A fitted model's guesses for known or invented materials (not first-principles results):

Compound  Method  Remark  EWF [eV]
largely disordered Ca3Sb on amorphous HfO2  ML-r2SCAN  a learned potential made the glass; this method failed a lab check  3.24
crystalline Ir<sub>3</sub>Tc–Al<sub>2</sub>O<sub>3</sub> interface, with 7 O/nm² at the interface  ML-r2SCAN  a learned potential made the glass; this method failed a lab check  6.29
Al<sub>3</sub>Sc–Al<sub>2</sub>O<sub>3</sub> interface  ML-r2SCAN  a learned potential made the glass; this method failed a lab check  3.69
Ga<sub>3</sub>Al–Al<sub>2</sub>O<sub>3</sub> interface  ML-r2SCAN  a learned potential made the glass; this method failed a lab check  3.85
crystalline MoZrC2 on amorphous ZrO2  ML-r2SCAN  a learned potential made the glass; this method failed a lab check  4.03
OsRu–ZrO<sub>2</sub> interface  ML-r2SCAN  a learned potential made the glass; this method failed a lab check  4.51
crystalline Ta<sub>3</sub>V–Al<sub>2</sub>O<sub>3</sub> interface  ML-r2SCAN  a learned potential made the glass; this method failed a lab check  3.97
LaSi–ZrO<sub>2</sub> interface  ML-r2SCAN  a learned potential made the glass; this method failed a lab check  3.57
largely disordered Ru<sub>3</sub>Lu–ZrO<sub>2</sub> interface  ML-r2SCAN  a learned potential made the glass; this method failed a lab check  3.94
crystalline HfMoN2 on amorphous Al2O3 with 4.5 O/nm² between them  ML-r2SCAN  a learned potential made the glass; this method failed a lab check  4.99
RuSb–SiO<sub>2</sub> interface  ML-r2SCAN  a learned potential made the glass; this method failed a lab check  4.47
crystalline NbZrN<sub>2</sub>–ZrO<sub>2</sub> interface  ML-r2SCAN  a learned potential made the glass; this method failed a lab check  3.52